Machine-learning estimates, not calculations

Formula & Symmetry & Case & Functional & Remark & Result \\
\hline
α-Al2O3 & R-3c & S_O substitution paired with a Ti_Al substitution & surrogate HSE06 & - & energy lowering upon pairing, S_O(+2) + Ti_Al(+1) → S_O–Ti_Al(+3) -0.5 eV \\
zinc-blende GaP & - & Sb on Ga's site next to interstitial Li & ML-HSE06 & - & binding energy (positive if they attract) (Sb_Ga(0) + Li_i(+1) + 2 e⁻ → Sb_Ga–Li_i(-1)) 0.33 eV \\
Y2O3 & Ia-3 & I migration by the interstitial mechanism, bixbyite, charge -1 & ML-estimated r2SCAN & - & energy barrier for diffusion (excluding formation) 1.39 eV \\
beta-Ga2O3 & C2/m & substitutional C on the O sublattice paired with Sc at a Ga site & ML-predicted HSE06 & shallow levels aren't counted & -1/-2 level relative to the VBM 3.91 eV \\